Approximate values from a learned model for known or invented materials (not first-principles results).

ML-r2SCAN with HSE06 band edges predicts that C on the P site in Zn2GeSiP4 (space group I-4) (remark: further charges may be stable) has an acceptor ionization energy (0/-) of 0.03 eV.